* Rb₂Ba₆Ca₂NiP₂S₁₄ [P2₁/c]: ML-r2SCAN+rVV10 (remark: without LO-TO splitting) highest zone-center phonon 535 cm-1